Rough figures, taken from calculations and perturbed at random

monoclinic HfO₂, complex of Y on the Hf site and Y on the Hf site / approximate HSE06 / trap level Et − Ev (-/0) 0.85 eV
sapphire (Al₂O₃), complex of C on the O site and Ga on the Al site / approximate HSE06 (remark: C_O–Ga_Al(+4) may not be converged) / trap level Et − Ev (3+/4+) 1.41 eV